> what's the room-temperature ML-estimated thermal conductivity of SmOF?
6.5 W/mK